Estimates, from a fitted model

ML-estimated bulk modulus [GPa]:
GaH6La is 43.6
BH (space group P-3m1) is 9.8
NiGa2Dy2O7 is 179
Cr2Ce is 83
CsGeSN is 32.3
In2O is 45.0
FeSrGe3 is 71
Ir2Ho2S7 is 111